Surrogate-model predictions (not simulated directly).

| compound | space group | case | functional | electron effective mass m* [m_0] |
|---|---|---|---|---|
| Sr<sub>2</sub>ZrO<sub>4</sub> | Fddd | - | ML-r²SCAN | 0.52 |
| ordered CsRb<sub>2</sub>ZnI<sub>2.5</sub>Br<sub>2.5</sub> | I4/mcm | - | ML-r²SCAN+U+rVV10 | 0.39 |
| Cs2Li2Zn3Cd3O8 | P2 | - | ML-r²SCAN | 0.31 |
| BaAgGaF6 | P312 | - | ML-r²SCAN | 0.59 |
| Mg<sub>2</sub>CdTe<sub>3</sub> | Cmc2<sub>1</sub> | - | ML-r²SCAN | 0.183 |
| CsClO<sub>3</sub> | P2<sub>1</sub>/m | - | ML-r²SCAN | 2.15 |
| RbSnCl<sub>3</sub> | Pm-3m | - | ML-r²SCAN+rVV10 | 0.28 |
| NaSrNiO<sub>4</sub> | Imma | - | ML-r²SCAN+U | 3.2 |
| LiPdRhF<sub>6</sub> | P4<sub>1</sub> | - | ML-r²SCAN | 12.7 |
| CsHoSiS<sub>4</sub> | P2<sub>1</sub>2<sub>1</sub>2<sub>1</sub> | - | ML-r²SCAN+rVV10 | 1.54 |
| LiS<sub>2</sub>InP<sub>3</sub> | C2/m | - | ML-r²SCAN | 0.63 |
| ordered Cs<sub>0.5</sub>Rb<sub>0.5</sub>Ta<sub>2</sub>O<sub>5</sub>F | I-4m2 | - | ML-r²SCAN | 0.88 |
| Y7P2Br7O12 | P-1 | - | ML-r²SCAN+rVV10 | 2.65 |
| ZnCu<sub>4</sub>NiO<sub>6</sub> | P-1 | - | ML-r²SCAN+U | 3.5 |
| CaCd3Bi4F20 | P4/mmm | - | ML-r²SCAN | 0.92 |
| Sr4P2Te | Pmm2 | - | ML-r²SCAN+rVV10 | 0.50 |
| CdMn2GeSeS3 | Cm | - | ML-r²SCAN | 0.64 |
| CsTlTcO<sub>3</sub>F<sub>3</sub> | P2/c | - | ML-r²SCAN | 7.0 |
| LiBa<sub>2</sub>BrO<sub>6</sub> | Fm-3m | - | ML-r²SCAN+U | 0.57 |
| K<sub>4</sub>AgCuP<sub>2</sub> | C2/m | - | ML-r²SCAN+rVV10 | 0.42 |
| ZnTiO<sub>3</sub> | R-3c | - | ML-r²SCAN+rVV10 | 1.24 |
| PbTi<sub>7</sub>O<sub>16</sub> | P3<sub>2</sub> | carriers: electrons | ML-HSE06 with spin-orbit coupling where it matters | 2.00 |
| Pb<sub>2</sub>Mg<sub>3</sub>(PO<sub>4</sub>)<sub>2</sub>(TeO<sub>3</sub>)<sub>2</sub> | P2<sub>1</sub>/c | - | ML-r²SCAN | 1.45 |
| Sn<sub>3</sub>VO<sub>8</sub> | Cc | - | ML-r²SCAN+U | 4.0 |